Machine-learning estimates for materials that may not exist (not simulated directly)

| compound | symmetry | system | theory | defect formation enthalpy ΔH$_f$ [eV] |
|---|---|---|---|---|
| Sb$_2$Te$_2$S | R$\bar{3}$m | neutral v$_\text{S}$ center, S-rich | ML-r2SCAN+rVV10 | 1.9 |
| AlTi4N2S | P-6m2 | neutral Ti vacancy, Ti-rich | ML-r²SCAN | 2.7 |
| GeAs$_2$Te$_4$ | R$\bar{3}$m | neutral v$_\text{Ge}$ center, Ge-rich | ML-r2SCAN+rVV10 | 0.1 |
| Hf$_3$Sc$_6$NbAl$_2$ | Imm2 | neutral v$_\text{Hf}$ center, Hf-rich | ML-r²SCAN | 2.2 |
| CaMo | Fd$\bar{3}$m | neutral v$_\text{Mo}$ center, Mo-rich | ML-r²SCAN | 1.3 |
| nickel(II) oxide (NiO) | P4/nmm | neutral v$_\text{Ni}$ center, Ni-rich | ML-r2SCAN+rVV10 | 2.2 |
| CaNi$_3$Zr$_4$O$_{12}$ | Im$\bar{3}$ | neutral v$_\text{Ca}$ center, Ca-rich | ML-r²SCAN | 7.9 |
| Ti$_6$Ga$_2$N | P4/mmm | neutral v$_\text{N}$ center, N-rich | ML-r²SCAN | 4.1 |
| Mn2PdBi2 | Cm | neutral Mn vacancy, Mn-rich | ML-r²SCAN | 0.3 |
| nickel(II) titanate (NiTiO$_3$) | P2$_1$/c | neutral v$_\text{O}$ center, O-rich | ML-r²SCAN | 5.0 |
| BaIr$_2$As$_2$ | I4/mmm | neutral v$_\text{As}$ center, As-rich | ML-r²SCAN | 2.3 |
| Na8CdSb2O10 | P-1 | neutral O vacancy, O-rich | ML-r²SCAN | 3.7 |
| CaInN | Cmcm | neutral N vacancy, N-rich | ML-r2SCAN+rVV10 | 1.2 |
| LaIr$_2$Sb$_2$ | P4/nmm | neutral v$_\text{La}$ center, La-rich | ML-r²SCAN | 4.4 |
| Ru$_3$IrO$_8$ | Immm | neutral v$_\text{Ru}$ center, Ru-rich | ML-r²SCAN | 4.2 |
| GdInSe | P4/mmm | neutral v$_\text{In}$ center, In-rich | ML-r2SCAN+rVV10 | 0.6 |
| ordered Sr$_{0.8}$Ca$_{0.2}$Te | P$\bar{6}$2c | neutral v$_\text{Ca}$ center, Ca-rich | ML-r2SCAN+rVV10 | 6.1 |
| Sr5La4Bi5N2 | I-43m | neutral N vacancy, N-rich | ML-r²SCAN | 3.0 |
| La$_2$Cu$_3$Ge | Fmmm | neutral v$_\text{Ge}$ center, Ge-rich | ML-r²SCAN | 2.6 |
| Ba3Sc(BO3)3 | P21 | neutral B vacancy, B-rich | ML-r²SCAN | 8.8 |
| Cu$_5$Ca$_2$S$_7$ | C2 | neutral v$_\text{S}$ center, S-rich | ML-r²SCAN | 0.8 |
| copper phosphate (Cu$_3$(PO$_4$)$_2$) | P2$_1$/c | neutral v$_\text{O}$ center, O-rich | ML-r2SCAN+U | 3.7 |
| Lu6CrO12 | R-3 | neutral O vacancy, O-rich | ML-r²SCAN | 1.4 |
| Th$_{16}$ZrTi$_3$C$_{20}$ | P$\bar{4}$m2 | neutral v$_\text{C}$ center, C-rich | ML-r²SCAN | 0.0 |
| YTm$_6$InO$_{12}$ | P$\bar{1}$ | neutral v$_\text{Y}$ center, Y-rich | ML-r²SCAN | 14.3 |
| CaMn2N3 | P2/c | neutral Mn vacancy, Mn-rich | ML-r²SCAN | 2.6 |
| Ba$_3$Sb$_2$Cr$_2$As$_2$O$_5$ | I4/mmm | neutral v$_\text{Cr}$ center, Cr-rich | ML-r²SCAN | 2.6 |
| Nb3Ga2C | P4132 | neutral Nb vacancy, Nb-rich | ML-r²SCAN | 3.2 |
| CdIn4Sb4S | R3m | neutral S vacancy, S-rich | ML-r2SCAN+rVV10 | 2.8 |
| Fe$_2$SiB$_2$ | Cmmm | neutral v$_\text{Fe}$ center, Fe-rich | ML-r²SCAN | 1.2 |
| MnGaO3 | C2/c | neutral O vacancy, O-rich | ML-r2SCAN+U | 3.7 |
| Ag$_6$PtO$_4$(SO$_4$) | I4$_1$/amd | neutral v$_\text{S}$ center, S-rich | ML-r²SCAN | 9.1 |